Q: What does ML-r²SCAN give for a NbB<sub>2</sub>/Si(111) Schottky contact, with segregated N?
A: The interfacial energy is 0.90 J/m2.

Q: What does ML-r²SCAN give for Pb4Zr3TiO12 (space group Pm)?
A: The hole effective mass is 0.80 m0.

Q: What does ML-r²SCAN give for PtGe15O32 (space group C2)?
A: The low-frequency dielectric constant is 12.3.

Task: estimate the ML-r2SCAN+rVV10 result for K<sub>2</sub>CeYS<sub>4</sub> (potassium cerium yttrium sulfide) (space group P2/m, monoclinic).
Answer: effective mass of electrons 0.91 m0

Q: What does ML-HSE06 give for RuGe<sub>3</sub> (ruthenium germanide) (space group Cm, monoclinic)?
A: The estimated electronic band gap is 0.07 eV.

Q: What does ML-r²SCAN give for the (11-20) face of Sc-Zr-In compound Sc<sub>3</sub>Zr<sub>4</sub>In (space group P-6m2, hexagonal)?
A: The work function Φ is 3.33 eV.

Task: estimate the ML-r²SCAN result for Cs16HgZn4P8 (space group R-3m) (temperature: 300).
Answer: lattice contribution to the thermal conductivity at 300 K (directional average, single isotope per element, r2SCAN + BTE) 0.304 W/mK

Q: What does ML-HSE06+SOC give for the InAlAs (6.25% In)/In<sub>0.375</sub>Ga<sub>0.625</sub>As<sub>0.75</sub>P<sub>0.25</sub> interface, pseudomorphic on GaAs(001) (remark: this method failed a lab check)?
A: The VBM of In<sub>0.0625</sub>Al<sub>0.9375</sub>As relative to In<sub>0.375</sub>Ga<sub>0.625</sub>As<sub>0.75</sub>P<sub>0.25</sub> is -0.50 eV.

Task: estimate the ML-r2SCAN+rVV10 result for Rb<sub>2</sub>Hf<sub>2</sub>CdP<sub>2</sub>S<sub>11</sub> (space group P2<sub>1</sub>/c, monoclinic).
Answer: modulus of rigidity 11.2 GPa

Task: estimate the ML-r2SCAN on a learned potential's paths result for O vacancy diffusion in AuAsO<sub>3</sub> (space group Pnna, orthorhombic) (ion charge: -2, path: the easiest).
Answer: migration barrier 0.82 eV

Task: estimate the ML-RPBE result for the (30-31) surface of KMgB4 (space group P6/mmm).
Answer: RPBE ΔE<sub>ads</sub>(*N) -0.58 eV

Task: estimate the ML model of a dielectric-dependent hybrid+SOC result for the PbTi<sub>0.25</sub>Ge<sub>0.75</sub>O<sub>3</sub>/CaTiO<sub>3</sub> interface, pseudomorphic on SrSnO<sub>3</sub>(001) (remark: this method failed a lab check).
Answer: CBM of CaTiO<sub>3</sub> relative to PbTi<sub>0.25</sub>Ge<sub>0.75</sub>O<sub>3</sub> 0.39 eV

Q: What does ML-r2SCAN+rVV10 give for Al<sub>2</sub>InAsP<sub>2</sub> (100) (space group P-43m, cubic) (from the bulk band edges)?
A: The ionization potential is 5.60 eV.

Task: estimate the ML-r²SCAN result for Co alloyed with Ga (T = 500 K).
Answer: Gibbs energy of GB segregation -0.20 eV

Task: estimate the ML-HSE06 result for a native vanadium interstitial in CoVO<sub>4</sub> (cobalt vanadium oxide) (space group I4<sub>1</sub>/a, tetragonal) (remark: further charges may be stable).
Answer: (1−/0) CTL above the VBM 2.26 eV

Task: estimate the ML-r2SCAN+rVV10 result for the (013) surface of CsHfAsS (space group P21/m).
Answer: surface energy σ 0.47 J/m2